Machine-learning estimates, not calculations

compound & space group & system & functional & result \\
\hline
monoclinic HfO2 & P21/c & As on Hf's site next to interstitial O & estimated HSE06 & association energy (As(Hf)^+ + O(i)^0 → (As(Hf)-O(i))^+, isolated defects minus complex) 0.26 eV \\
c-In2O3 & - & Zn(In)–Nb(In) complex & ML-HSE06 & association energy (neutral defects, isolated defects minus complex) 2.79 eV \\
4H-SiC & P63mc & F(C)–B(Si) complex & ML-HSE06 & association energy (B(Si)^- + F(C)^2+ → (B(Si)-F(C))^+, isolated defects minus complex) 2.53 eV \\
zincite (ZnO) & - & Ti(Zn)–Li(Zn) complex & ML-HSE06 & association energy (Li(Zn)^- + Ti(Zn)^2+ → (Li(Zn)-Ti(Zn))^+, isolated defects minus complex) 1.12 eV \\
InGaZnO4 & P2/m & Ti(Zn)–Ge(Ga) complex, modeled as an ordered alloy & ML-HSE06 & association energy (neutral defects, isolated defects minus complex) -0.6 eV \\
quartz (SiO2) & P3221 & C(Si)–Be(Si) complex & ML-HSE06 & association energy (Be(Si)^0 + C(Si)^+ → (Be(Si)-C(Si))^+, isolated defects minus complex) 1.35 eV \\
cubic diamond (C) & - & Mg(C)–F(C) complex & estimated HSE06 & association energy (neutral defects, isolated defects minus complex) 6.88 eV \\
zinc-blende GaAs & F-43m & In on Ga's site next to interstitial Na & ML-HSE06 & association energy (In(Ga)^0 + Na(i)^+ → (In(Ga)-Na(i))^+, isolated defects minus complex) 0.04 eV \\
beta-Si3N4 & P63/m & Na(i)–Li(i) complex & ML-estimated HSE06 & association energy (neutral defects, isolated defects minus complex) 2.52 eV \\
2H-WSe2 & P63/mmc & Cu(W)–Ca(W) complex & ML-HSE06 & association energy (Fermi energy at the valence band edge, isolated defects minus complex) 1.28 eV \\
alpha-GaN & - & Si(N)–C(Ga) complex & surrogate HSE06 & association energy (C(Ga)^+ + Si(N)^3+ → (C(Ga)-Si(N))^4+, isolated defects minus complex) 2.58 eV \\
MgO & Fm-3m & V(O)–Cu(Mg) complex & estimated HSE06 & association energy (Fermi energy at mid-gap, isolated defects minus complex) 1.03 eV \\
C-type Y2O3 & - & Ga(Y)–C(O) complex & ML-predicted HSE06 & association energy (C(O)^+ + Ga(Y)^0 → (C(O)-Ga(Y))^+, isolated defects minus complex) 2.02 eV \\
BN & F-43m & Y(B)–W(B) complex & estimated HSE06 & association energy (W(B)^3+ + Y(B)^0 → (W(B)-Y(B))^3+, isolated defects minus complex) 0.49 eV \\
HfZrO4 & Pc & La(Zr)–Be(Zr) complex, modeled as an ordered alloy & ML-estimated HSE06 & association energy (neutral defects, isolated defects minus complex) 1.68 eV \\
wurtzite AlN & P63mc & C on Al's site next to Fe on Al's site & estimated HSE06 & association energy (C(Al)^3- + Fe(Al)^- → (C(Al)-Fe(Al))^4-, isolated defects minus complex) -0.22 eV \\
θ-Al2O3 & C2/m & Zr on Al's site next to interstitial Cu & ML-estimated HSE06 & association energy (Fermi energy at the valence band edge, isolated defects minus complex) -1.27 eV \\
diamond cubic Si & Fd-3m & Ga on Si's site next to P on Si's site & surrogate HSE06 & association energy (Ga(Si)^- + P(Si)^+ → (Ga(Si)-P(Si))^0, isolated defects minus complex) 0.78 eV \\
β-Ga2O3 & - & Fe(i)–Sn(Ga) complex & estimated HSE06 & association energy (neutral defects, isolated defects minus complex) 0.01 eV \\
monoclinic ZrO2 & - & P(O)–Cl(O) complex & ML-predicted HSE06 & association energy (Cl(O)^0 + P(O)^- → (Cl(O)-P(O))^-, isolated defects minus complex) 0.44 eV \\
zircon-type HfSiO4 & - & Sc(Si)–Be(Hf) complex & ML-HSE06 & association energy (Be(Hf)^- + Sc(Si)^- → (Be(Hf)-Sc(Si))^2-, isolated defects minus complex) 0.8 eV \\